Q: What does ML-r²SCAN+rVV10 with HSE06 band edges give for cubic GaN(110) on a cubic MgTe2(100) substrate?
A: The ΔE_v (film relative to the substrate) is -1.62 eV.

Task: estimate the ML-r²SCAN+rVV10 with HSE06 band edges result for cubic LiCl(100) on a tetragonal CuInSe2(110) substrate, coincidence cell 2.
Answer: ΔE_v (film relative to the substrate) -3.00 eV

Q: What does ML-r²SCAN+rVV10 with HSE06 band edges give for monoclinic NdB3O6(10-1) on a 4H SiC(0001)A substrate (remark: 4f levels left out)?
A: The ΔE_v (film relative to the substrate) is -2.63 eV.

Q: What does ML-r²SCAN+rVV10 with HSE06 band edges give for F-43m YNiBi(110) on Amm2 BaTiO3(100)?
A: The ΔE_v (film relative to the substrate) is 3.54 eV.

Task: estimate the ML-r²SCAN+rVV10 with HSE06 band edges result for orthorhombic Sb2Se3(100) on an orthorhombic BaTiO3(100) substrate.
Answer: ΔE_v (film relative to the substrate) 1.87 eV

Q: What does ML-r²SCAN+rVV10 with HSE06 band edges give for cubic CdSe(110) on a NiSe(100) (Fm-3m) substrate?
A: The ΔE_v (film relative to the substrate) is -0.58 eV.

Task: estimate the ML-r²SCAN+rVV10 with HSE06 band edges result for cubic KBr(100) on a cubic BeS(110) substrate.
Answer: ΔE_v (film relative to the substrate) -0.29 eV

Q: What does ML-r²SCAN+rVV10 with HSE06 band edges give for hexagonal LiNbO2(0001) on an orthorhombic Ta3N5(110) substrate?
A: The ΔE_v (film relative to the substrate) is 1.88 eV.

Q: What does ML-r²SCAN+rVV10 with HSE06 band edges give for F-43m CdSe(110) on P42/nmc Mg3P2(100), fit 2?
A: The ΔE_v (film relative to the substrate) is -0.20 eV.

Q: What does ML-r²SCAN+rVV10 with HSE06 band edges give for tetragonal PrOI(001) on a cubic Cu2O(110) substrate (remark: 4f levels left out)?
A: The ΔE_v (film relative to the substrate) is -2.65 eV.

Task: estimate the ML-r²SCAN+rVV10 with HSE06 band edges result for hexagonal BeO(10-10) on an orthorhombic KAs(010) substrate.
Answer: ΔE_v (film relative to the substrate) -5.36 eV

Task: estimate the ML-r²SCAN+rVV10 with HSE06 band edges result for I41/amd ScVO4(100) on Fm-3m BaS(100).
Answer: ΔE_v (film relative to the substrate) -2.96 eV